ML-HSE06 predicts that V on Y's site in Sr6Y2Ga4O15 [C2] (remark: further charges may be stable) has a transition level above valence band (+1/0) of 2.56 eV.